| Compound | Space group | System | Theory | Result |
|---|---|---|---|---|
| Au3In4Sn10Zr2 | P4_2/mmc | (210) facet | ML-RPBE | DFT-RPBE CO adsorption energy -0.94 eV |
| SmSr3 | P6_3/mmc | (0001) facet | ML-RPBE | RPBE ΔE_ads(*H) -0.71 eV |
| Al3Bi2Mo | R-3m | (11-23) facet | ML-RPBE | RPBE ΔE_ads(*O) -1.15 eV |
| Re2Ti4W3 | P6_3/mmc | (0001) facet | an ML model of the study of adsorption in HSE06+D4 (starting from r2SCAN's structures) | energy of adsorption of chlorine from D4-corrected HSE06 -2.84 eV |
| As2Ni2Sr | I4/mmm | (103) facet | ML-r2SCAN | H adsorption energy (r2SCAN) 0.29 eV |
| Ga2Hf2N | P-1 | (001) facet | ML-RPBE | RPBE ΔE_ads(*O) -0.58 eV |
| Hf5Po4 | I4/m | (120) facet | an ML model of the study of adsorption in HSE06+D4 (starting from r2SCAN's structures) | adsorption energy E_ads of CO calculated using HSE06 with the D4 dispersion correction -1.93 eV |
| thortveitite-type In2O7Si2 | - | (20-1) facet | an ML model of the study of adsorption in HSE06 (starting from r2SCAN's structures) | E_ad of H using HSE06 0.19 eV |
| Al3InO6 | P-1 | (010) facet | an ML model of the study of adsorption in HSE06 (starting from r2SCAN's structures) | adsorption energy E_ads of CO calculated with the HSE06 hybrid functional -0.20 eV |
| PtSnTe | P2_13 | (520) facet | ML-RPBE | DFT-RPBE CO adsorption energy -0.89 eV |
| Ti4Nd2N | I4/mmm | (001) surface | ML-RPBE | DFT-RPBE OH adsorption energy -1.93 eV |
| Mn3Au5 | Cmmm | (001) surface | an ML model of the study of adsorption in HSE06 (starting from r2SCAN's structures) | E_ad of H using HSE06 -0.07 eV |